A fitted model's guesses:

ML-r2SCAN+rVV10 run on Nb(110) in contact with X1 oxyorthosilicate-type La2SiO5(−101) (remark: this method failed a lab check) finished: interface separation energy = 1.43 J m-2
ML-r2SCAN+rVV10 run on Ru(0001) in contact with lithium niobate-type LiTaO3(10−10) (remark: this method failed a lab check) finished: interface separation energy = 1.45 J m-2
ML-r2SCAN+rVV10 run on Ba(110) in contact with β-YF3-type YF3(010) (remark: this method failed a lab check) finished: interface separation energy = 0.48 J m-2
ML-r2SCAN+rVV10 run on Ca(001) in contact with bismite-type Bi2O3(−101) (remark: this method failed a lab check) finished: interface separation energy = 2.84 J m-2
ML-r2SCAN+rVV10 run on Ga(010) in contact with X1 oxyorthosilicate-type La2SiO5(−101) (remark: this method failed a lab check) finished: interface separation energy = 0.84 J m-2
ML-r2SCAN+rVV10 run on V(110) on SiO2(001) (α-cristobalite structure) (remark: this method failed a lab check) finished: interface separation energy = 3.06 J m-2
ML-r2SCAN+rVV10 run on Au(111) in contact with Hf-terminated aluminium diboride-type HfB2(0001) (remark: this method failed a lab check) finished: interface separation energy = 4.34 J m-2
ML-r2SCAN+rVV10 run on Ag(111) on NiSi(111) (MnP structure) (remark: this method failed a lab check) finished: interface separation energy = 2.23 J m-2
ML-r2SCAN+rVV10 run on Pt(001) in contact with ζ-Fe2N-type W2C(111) (remark: this method failed a lab check) finished: interface separation energy = 4.58 J m-2
ML-r2SCAN+rVV10 run on Ir(001) in contact with zircon-type YPO4(100) (remark: this method failed a lab check) finished: interface separation energy = 1.02 J m-2
ML-r2SCAN+rVV10 run on Cd(0001) in contact with orthorhombic perovskite-type NaTaO3(120) (remark: this method failed a lab check) finished: interface separation energy = 0.35 J m-2
ML-r2SCAN+rVV10 run on Rh(001) in contact with MoN-terminated δ-MoN-type MoN(11−20) (remark: this method failed a lab check) finished: interface separation energy = 4.35 J m-2
ML-r2SCAN+rVV10 run on Pt3Sn(111) on ZrO2(110) (polar orthorhombic hafnia structure) (remark: this method failed a lab check) finished: interface separation energy = 1.48 J m-2
ML-r2SCAN+rVV10 run on Ir(001) in contact with X1 oxyorthosilicate-type La2SiO5(100) (remark: this method failed a lab check) finished: interface separation energy = 1.46 J m-2
ML-r2SCAN+rVV10 run on Sb(0001) in contact with V-terminated cubic perovskite-type SrVO3(001) (remark: this method failed a lab check) finished: interface separation energy = 0.54 J m-2
ML-r2SCAN+rVV10 run on Al(111) in contact with Hf-terminated orthorhombic perovskite-type SrHfO3(010) (remark: this method failed a lab check) finished: interface separation energy = 1.15 J m-2
ML-r2SCAN+rVV10 run on Os(0001) on NaCl(001) (rock salt structure) (remark: this method failed a lab check) finished: interface separation energy = 0.45 J m-2
ML-r2SCAN+rVV10 run on Ag(111) on ZnWO4(010) (wolframite structure) (remark: this method failed a lab check) finished: interface separation energy = 0.65 J m-2
ML-r2SCAN+rVV10 run on Ir(111) in contact with anti-CdI2-type Nb2C(0001) (remark: this method failed a lab check) finished: interface separation energy = 6.28 J m-2
ML-r2SCAN+rVV10 run on Cr(110) in contact with β-NaFeO2-type MgSiN2(010) (remark: this method failed a lab check) finished: interface separation energy = 2.58 J m-2
ML-r2SCAN+rVV10 run on Cr(110) in contact with Mo-terminated A15-type Mo3Si(001) (remark: this method failed a lab check) finished: interface separation energy = 4.02 J m-2
ML-r2SCAN+rVV10 run on Re(0001) in contact with Ti-terminated aluminium diboride-type TiB2(0001) (remark: this method failed a lab check) finished: interface separation energy = 5.65 J m-2
ML-r2SCAN+rVV10 run on Ta(110) in contact with rutile-type MgF2(100) (remark: this method failed a lab check) finished: interface separation energy = 0.68 J m-2
ML-r2SCAN+rVV10 run on Pd(001) in contact with CuAl2-type W2B(101) (remark: this method failed a lab check) finished: interface separation energy = 5.04 J m-2
ML-r2SCAN+rVV10 run on Ga(010) in contact with orthorhombic perovskite-type LaGaO3(100) (remark: this method failed a lab check) finished: interface separation energy = 1.22 J m-2
ML-r2SCAN+rVV10 run on Cu(111) in contact with wurtzite-type BeO(10−10) (remark: this method failed a lab check) finished: interface separation energy = 0.66 J m-2
ML-r2SCAN+rVV10 run on Pt3Sn(111) in contact with bismite-type Bi2O3(010) (remark: this method failed a lab check) finished: interface separation energy = 0.81 J m-2
ML-r2SCAN+rVV10 run on Ni(111) in contact with scheelite-type BaWO4(001) (remark: this method failed a lab check) finished: interface separation energy = 0.79 J m-2
ML-r2SCAN+rVV10 run on Ir(001) on LiNbO3(11−20) (lithium niobate structure) (remark: this method failed a lab check) finished: interface separation energy = 1.64 J m-2
ML-r2SCAN+rVV10 run on K(110) in contact with anti-anatase-type Mo2N(100) (remark: this method failed a lab check) finished: interface separation energy = 0.89 J m-2
ML-r2SCAN+rVV10 run on Be(0001) on TiN(001) (rock salt structure) (remark: this method failed a lab check) finished: interface separation energy = 1.77 J m-2
ML-r2SCAN+rVV10 run on CuAu(101) in contact with fluorite-type PbF2(110) (remark: this method failed a lab check) finished: interface separation energy = 0.52 J m-2